ML-r²SCAN+rVV10 with HSE06 band edges predicts that Cmcm CsCuO(110) on Fm-3m PbSe(100) has a band offset VBM(CsCuO) − VBM(PbSe) of 0.6 eV.

ML-r²SCAN+rVV10 with HSE06 band edges predicts that the Bi₂GeTe₄(0001)/Sn₂S₃(001) interface has a band offset VBM(Bi₂GeTe₄) − VBM(Sn₂S₃) of 0.3 eV.

ML-r²SCAN+rVV10 with HSE06 band edges predicts that the ZnAl₂S₄(100)/CaTiO₃(100) (Amm2) interface, coincidence cell 4 has a band offset VBM(ZnAl₂S₄) − VBM(CaTiO₃) of 0.6 eV.

ML-r²SCAN+rVV10 with HSE06 band edges predicts that the Cs₂Se₃(010)/Tl₂O(0001) interface has a band offset VBM(Cs₂Se₃) − VBM(Tl₂O) of 0.4 eV.